Machine-learning estimates, not calculations

Crystal, Symmetry, Case, Functional, Result
rhombohedral LaAlO3, -, nearest-neighbor pair of an O vacancy and Zr substituting for La, ML-estimated HSE06, binding energy with pair and constituents neutral 0.19 eV
4H-SiC, -, P occupying one Si site directly beside Al substituting for C, estimated HSE06, pair binding energy for a Fermi level at mid-gap 1.36 eV
monoclinic HfO2, P21/c, C on Hf's site next to Si on Hf's site, ML-estimated HSE06, binding energy (attraction positive) for C_Hf(+3) + Si_Hf(+1) → C_Hf–Si_Hf(+4) 0.92 eV
wurtzite ZnO, -, P_O-H_i complex, ML-predicted HSE06, binding energy of the complex formed via P_O(-1) + H_i(+1) → P_O–H_i(0) 1.08 eV
diamond cubic Si, Fd-3m, "Be on Si's site next to interstitial vanadium (V, which isn't a vacancy)", ML-estimated HSE, "E_bind (neutral defects, isolated defects minus complex) 3.44 eV"
rutile SnO2, -, B on Sn's site next to N on O's site, ML-HSE06, binding energy (positive if they attract) (B_Sn(0) + N_O(+2) → B_Sn–N_O(+2)) 3.43 eV
zinc-blende GaAs, -, Si-on-Ga substitution in the first coordination shell of an interstitial Co atom, estimated HSE06, binding energy (Fermi level at the valence band's top) -0.37 eV
HfZrO4, Pc, "As_Zr-V_Zr complex, an ordered alloy", ML-HSE06, binding energy (positive if they attract) (As_Zr(+1) + v_Zr(-4) → As_Zr–v_Zr(-3)) 1.3 eV
"crystalline InGaZnO4, with Ga and Zn ordered in rows", -, complex of B at an In site and a K atom at an interstitial site, ML-HSE06, fixed-charge binding energy (q = +2) 0.34 eV
bixbyite In2O3, Ia-3, nearest-neighbour pair of the Mo-on-In substitution and the S-on-O substitution, surrogate HSE06, defect-pair binding energy for Mo_In(+1) + S_O(0) → Mo_In–S_O(+1) 0.27 eV
monoclinic ZrO2, -, Li_i-Ni_i complex, ML-estimated HSE06, association energy for Li_i(0) + Ni_i(-1) → Li_i–Ni_i(-1) 0.65 eV
wurtzite GaN, -, single Sn atom replacing Ga with the F-on-N substitution as its nearest neighbour, ML-HSE06, neutral-state association energy 1.11 eV
α-Al2O3, -, Ca on Al's site next to Li on Al's site, estimated HSE06, binding energy with the Fermi level at the conduction band's bottom -0.82 eV
quartz-type GeO2, -, complex of W on the Ge site and a Cu interstitial, surrogate HSE06, Fermi-level-dependent binding energy at the conduction band's bottom 0.93 eV
bulk hexagonal BN, -, nitrogen substituting for boron beside calcium at a boron site, surrogate HSE06, binding energy (positive if they attract) (between neutral defects) 2.58 eV
monoclinic Ga2O3, -, nearest-neighbor pair of a K_i interstitial and Ni on the Ga site, surrogate HSE06, E_B (neutral) 3.33 eV
bixbyite Sc2O3, -, complex of the Fe-on-Sc substitution and the Cl_O substitutional defect at nearest-neighbour separation, surrogate HSE06, E_B (neutral) 3.08 eV
diamond-cubic Ge, Fd-3m, Mg on Ge's site next to Te on Ge's site, surrogate HSE06, binding energy (positive if they attract) (Mg_Ge(-2) + Te_Ge(+2) → Mg_Ge–Te_Ge(0)) 1.54 eV
wurtzite AlN, -, first-neighbour pair formed by substitutional O on the N site and the Fe-on-Al substitution, ML-estimated HSE06, association energy for Fe_Al(0) + O_N(+1) → Fe_Al–O_N(+1) 0.14 eV
zinc-blende BAs, -, H atom at an interstitial site paired with an O_i interstitial, ML-predicted HSE06, binding energy (positive if they attract) (H_i(-1) + O_i(0) → H_i–O_i(-1)) 0.43 eV
2H-MoS2, P63/mmc, 1NN complex of one Y atom in place of a host Mo atom with O on the S sublattice, ML-predicted HSE06, binding energy for E_F pinned at the conduction band's bottom 0.7 eV
zinc-blende ZnSe, -, nearest-neighbour configuration of Si occupying one Zn site and an interstitial Cu atom, ML-predicted HSE06, binding energy (positive if they attract) (Si_Zn(+2) + Cu_i(+1) → Si_Zn–Cu_i(+3)) -0.66 eV
zinc-blende GaP, -, N on P's site next to interstitial Be, ML-estimated HSE06, binding energy (positive if they attract) (between neutral defects) 0.76 eV
HfSiO4, I41/amd, Na on the Hf sublattice with a single Al atom replacing Si as its nearest neighbour, estimated HSE06, binding energy (positive if they attract) (Al_Si(-1) + Na_Hf(0) → Al_Si–Na_Hf(-1)) 0.49 eV